Within ML-r²SCAN+rVV10, SiB₁.₀₅₆C₁.₆₆₇N₁.₈₃₃ glass (ρ = 2.525 g/cm³) (remark: a learned potential made the glass) is found to have a Young's modulus E of 227 GPa.

Within ML-r²SCAN+rVV10, In-Sn-Hf-Zn-O glass (cation ratio In:Sn:Hf:Zn = 55:23:19:3) (remark: a learned potential made the glass) is found to have a Young's modulus E of 118 GPa.

Within ML-r²SCAN+rVV10, Ta-B-O glass (cation ratio Ta:B = 51:49) (remark: a learned potential made the glass) is found to have a Young's modulus E of 69 GPa.

amorphous Hf71Si12La13C4 oxide was studied in ML-r²SCAN+rVV10 (remark: a learned potential made the glass), where its Young's modulus E equals 122 GPa.

Within ML-r²SCAN+rVV10, silicon-arsenic-tellurium glass (15 at.% Si, 13 at.% As and 72 at.% Te) (remark: a learned potential made the glass) is found to have a Young's modulus E of 17.7 GPa.

amorphous Al55Zr38La7 oxide was studied in ML-r²SCAN+rVV10 (remark: a learned potential made the glass), where its Young's modulus E equals 137 GPa.

Zn-Ge-W-O glass (cation ratio Zn:Ge:W = 56:32:12) was studied in ML-r²SCAN+rVV10 (remark: a learned potential made the glass), where its Young's modulus E equals 73 GPa.

Sc-Hf-Al-O glass (cation ratio Sc:Hf:Al = 49:36:15) was studied in ML-r²SCAN+rVV10 (remark: a learned potential made the glass), where its Young's modulus E equals 144 GPa.

amorphous Si87Ta13 oxynitride with 20% N was studied in ML-r²SCAN+rVV10 (remark: a learned potential made the glass), where its Young's modulus E equals 94 GPa.

Within ML-r²SCAN+rVV10, Pb-Bi-Ba-O glass (cation ratio Pb:Bi:Ba = 63:27:10) (remark: a learned potential made the glass) is found to have a Young's modulus E of 30.0 GPa.

Within ML-r²SCAN+rVV10, Sn-Zn-Al-Y-O glass (cation ratio Sn:Zn:Al:Y = 46:27:19:8) (remark: a learned potential made the glass) is found to have a Young's modulus E of 125 GPa.

Zr-Sr-O glass (cation ratio Zr:Sr = 62:38) was studied in ML-r²SCAN+rVV10 (remark: a learned potential made the glass), where its Young's modulus E equals 93 GPa.

Within ML-r²SCAN+rVV10, Ca-P-O glass (cation ratio Ca:P = 66:34) (remark: a learned potential made the glass) is found to have a Young's modulus E of 65 GPa.

Within ML-r²SCAN+rVV10, Al₂₀.₉Si₁₇.₆Ba₃.₃O₃₄.₉N₂₃.₃ glass (remark: a learned potential made the glass) is found to have a Young's modulus E of 143 GPa.

Within ML-r2SCAN, amorphous Fe70Ti30 (remark: a learned potential made the glass; the modulus is about 15% above a fully relaxed glass's) is found to have a Young's modulus E of 126 GPa.

Within ML-r²SCAN+rVV10, Hf-Al-Bi-Si-O glass (cation ratio Hf:Al:Bi:Si = 64:15:14:7) (remark: a learned potential made the glass) is found to have a Young's modulus E of 124 GPa.

amorphous As33Te35Se32 was studied in ML-r²SCAN+rVV10 (remark: a learned potential made the glass), where its Young's modulus E equals 16.9 GPa.

Si₃₀Sc₃.₆Y₃.₂Hf₂.₈O₃₀.₃N₃₀.₃ glass was studied in ML-r²SCAN+rVV10 (remark: a learned potential made the glass), where its Young's modulus E equals 149 GPa.

germanium-tellurium-selenium glass (11 at.% Ge, 77 at.% Te and 12 at.% Se) was studied in ML-r²SCAN+rVV10 (remark: a learned potential made the glass), where its Young's modulus E equals 18.4 GPa.

non-crystalline tin-gallium-arsenic (73 at.% Sn, 11 at.% Ga and 16 at.% As) was studied in ML-r²SCAN+rVV10 (remark: a learned potential made the glass), where its Young's modulus E equals 46.3 GPa.

cobalt-silicon-boron glass (59 at.% Co, 18 at.% Si and 23 at.% B) was studied in ML-r2SCAN (remark: a learned potential made the glass; the modulus is about 15% above a fully relaxed glass's), where its Young's modulus E equals 201 GPa.

germanium-antimony-selenium glass (15 at.% Ge, 57 at.% Sb and 28 at.% Se) was studied in ML-r²SCAN+rVV10 (remark: a learned potential made the glass), where its Young's modulus E equals 29.9 GPa.

Within ML-r²SCAN+rVV10, Si:H glass (45 at.% H, ρ = 2.652 g/cm³) (remark: a learned potential made the glass) is found to have a Young's modulus E of 139 GPa.

amorphous Ga53Ge28Zn19 oxide was studied in ML-r²SCAN+rVV10 (remark: a learned potential made the glass), where its Young's modulus E equals 93 GPa.

gallium-antimony-selenium glass (44 at.% Ga, 17 at.% Sb and 39 at.% Se) was studied in ML-r²SCAN+rVV10 (remark: a learned potential made the glass), where its Young's modulus E equals 47.4 GPa.

amorphous Fe60P15Si11Co14 was studied in ML-r2SCAN (remark: a learned potential made the glass; the modulus is about 15% above a fully relaxed glass's), where its Young's modulus E equals 156 GPa.

amorphous La48C43Sr9 oxynitride with 30% N was studied in ML-r²SCAN+rVV10 (remark: a learned potential made the glass), where its Young's modulus E equals 68 GPa.

amorphous In57S31Te12 was studied in ML-r²SCAN+rVV10 (remark: a learned potential made the glass), where its Young's modulus E equals 38.5 GPa.

Within ML-r²SCAN+rVV10, amorphous Mg56Hf22Al12Si10 oxynitride with 45% N (remark: a learned potential made the glass) is found to have a Young's modulus E of 145 GPa.

Pb-La-Hf-O glass (cation ratio Pb:La:Hf = 57:22:21) was studied in ML-r²SCAN+rVV10 (remark: a learned potential made the glass), where its Young's modulus E equals 48.8 GPa.

Within ML-r2SCAN, non-crystalline iron-chromium-boron (73 at.% Fe, 13 at.% Cr and 14 at.% B) (remark: a learned potential made the glass; the modulus is about 15% above a fully relaxed glass's) is found to have a Young's modulus E of 154 GPa.

Al-Si-Ca-O glass (cation ratio Al:Si:Ca = 68:19:13) was studied in ML-r²SCAN+rVV10 (remark: a learned potential made the glass), where its Young's modulus E equals 113 GPa.